Estimated by a model fitted to DFT

{"compound": "film of Pd(111) on orthorhombic perovskite-structured LaGaO₃(010)", "method": "estimated r2SCAN+rVV10", "remark": "this method failed a lab check: a work of adhesion's change between two substrates", "work of separation [J/m²]": 1.95}
{"compound": "Au(111)/Ta₅Si₃(101)", "method": "estimated r2SCAN+rVV10", "work of separation [J/m²]": 3.36}
{"compound": "Rh(110)/Pd(111)", "method": "estimated r2SCAN+rVV10", "work of separation [J/m²]": 3.93}
{"compound": "I4/mmm Na2HgO2(001) on P2/c GdTaO4(001)", "method": "estimated r2SCAN+rVV10", "work of separation [J/m²]": 0.64}